Properties predicted by machine learning (not first-principles results)

RbNaS4 [I-42d] | ML-r²SCAN+rVV10 | shear modulus 8.9 GPa
Na2S(110) [Fm-3m]/KNdS2(10-14) [R-3m] interface | ML-r²SCAN+rVV10 (remark: this method failed a lab check) | work of separation 0.56 J/m²